Approximate values: calculated results with some random noise added.

Estimated binding energy (positive if they attract) (between neutral defects) for a defect pair of S on a lattice site and Sb on a lattice site in Ge (approximate hybrid DFT (HSE06)): 1.04 eV.
For reference, the approximate r2SCAN with HSE06 band edges electron barrier for a NiSi/Si(001) Schottky junction, with Sc segregated at the interface (remark: this method failed its lab check) is about 0.65 eV.
System: Se migration by the vacancy mechanism in GaP (F-43m, zinc-blende, on P's site, paired with a vacancy of P, charge -2); functional: approximate DFT (r2SCAN); top of the highest hop in which the guest moves: 2.8 eV.
For a TiSi2/Ge(110) Schottky junction, the approximate r2SCAN with HSE06 band edges hole barrier is about 0.33 eV.
In the case of P63mc ZnS(10-10) [4H polytype] on C2/m AlNbO4(001), the work of separation from approximate r2SCAN+rVV10 is about 0.40 J/m².
We consider a defect pair of substitutional P on the Si site and substitutional P on the Si site in 3C-CSi, for which the approximate DFT (r2SCAN) lowest energy found relative to the nearest pair (charge +2, 4.36 Å apart) is -0.1 eV.
Within the approximate DFT (r2SCAN) approximation, the lowest energy found relative to the nearest pair (charge +1, 4.03 Å apart) for a defect pair of substitutional N on the O site and an O vacancy defect in rhombohedral AlLaO3 takes the value 0.33 eV.
Next is a defect pair of substitutional F on the O site and substitutional N on the O site in baddeleyite (O2Zr), where approximate PBE0 puts the binding energy (positive if they attract) (F_O(+1) + N_O(+2) → F_O–N_O(+3)) at about -0.13 eV.
Result for a defect pair of substitutional Ge on the Si site and a C vacancy defect in 4H-CSi, approximate hybrid DFT (HSE06) level, binding energy (positive if they attract) (between neutral defects): about 0.1 eV.
In the case of vacancy-mediated Te diffusion on the As sublattice in AlAs (2+ charge state) (remark: The guest and the vacancy have formal charges of one sign, so they may repel, and be kept together only by the definition), the migration barrier (in all three dimensions) from approximate DFT (r2SCAN) is about 2.44 eV.
The approximate hybrid DFT (HSE06) prediction for the segregation energy (from the interior of GaSb) of substitutional Bi on the Sb site at the InAs/GaSb(001) interface (1.33×10¹⁴ atoms/cm²) is 0.0 eV.
In the approximate DFT (r2SCAN) description of Sn in place of Al or Ga at the interface of Al0.5Ga0.5As on GaAs(001) (0.78×10¹⁴ per cm²), the segregation energy (from the interior of GaAs) is about 0.0 eV.
Entry for P3121 Te(10-10) on P-3m1 CaO2H2(0001): approximate r2SCAN+rVV10 with HSE06 band edges valence offset (film less substrate) = 1.9 eV.
